Machine-learning estimates, not calculations

monoclinic HfO2, vacancy on the O site beside P substituting for Hf / surrogate HSE06 / binding energy with the Fermi level at the host's own trapped hole's level 0.63 eV
4H-SiC, As on Si's site next to Ni on Si's site / ML-predicted HSE06 (remark: shallow levels aren't counted) / location of ε(0/-1) above the valence band edge 1.8 eV